Machine-learning estimates, not calculations

ML-predicted HSE06 run on HfO2 [Pca21], La on Hf's site next to interstitial Li (remark: shallow levels aren't counted) finished: thermodynamic +2/+1 level above the valence band = 0.48 eV